Predictions of a model fitted to DFT for possibly hypothetical materials

| formula | functional | remark | threshold voltage shift [V] |
|---|---|---|---|
| stack with a mixed oxide of molybdenum (50%) and uranium (50%) between amorphous SiO₂ and amorphous HfO₂ | ML-r²SCAN | a learned potential made the glass; this method failed a lab check; the HfO2 is largely crystalline | -0.249 |